Approximate values from a learned model for known or invented materials (not calculations).

Compound; Space group; Theory; Result
Mg₂GaSbN₄; No. 31; ML-r2SCAN; electronic permittivity 5.16
RbPO₃; No. 64; ML-r2SCAN; electronic permittivity by r2SCAN 2.26
AgIBr; No. 2; ML-HSE06; electronic permittivity 6.42
FeBi₂Te₄; No. 9; ML-r²SCAN+U and PBEsol+U; electronic permittivity 22.6
ordered Mg₀.₅Zn₀.₅Cr₂Sn₂O₈; No. 8; ML-r²SCAN+U and HSE06; electronic permittivity 3.99
Y₄O₄Se₃; No. 38; ML-r2SCAN; electronic permittivity 7.88
SrSnF₆; No. 176; ML-r2SCAN; electronic permittivity 2.13
CsInSb₄; No. 43; ML-r2SCAN; electronic permittivity by r2SCAN 11.5
ordered Y₂Hf₀.₅Ti₁.₅ZnS₇; No. 144; ML-r²SCANh; electronic permittivity 7.45
LuTaSn₃Bi₄O₁₈; No. 15; ML-r2SCAN; electronic permittivity by r2SCAN 5.76
Ba₂SrSeO₆; No. 148; ML-r2SCAN; electronic permittivity 3.76
AgNiF₅; No. 2; ML-PBEsol+U; electronic permittivity 5.64
YbCo₄O₈; No. 12; ML-r2SCAN; electronic permittivity 7.35
C₁₁H₂₀PPd; No. 2; ML-HSE06; electronic permittivity 2.94
ordered AgSi₀.₅Ge₀.₅S₂; No. 40; ML-HSE06; electronic permittivity 6.48
PbLa₂O₄; No. 40; ML-HSE06; electronic permittivity 4.60